Crystal, Symmetry, System, Method, Remark, Result
Cu2MgSiSe3S, Cm, "Cu vacancy, in the growth that favours it most", ML-r2SCAN with HSE06 band edges, further charges may be stable, formation energy with the Fermi level at midgap -0.03 eV
Ag3Ge5P6, I-43m, interstitial H, "an ML model of the study of a defect (r2SCAN, against HSE06's band edges)", further charges may be stable, "defect formation energy (DFE) with EF at the center of the band gap, under defect-favoring growth conditions 1.47 eV"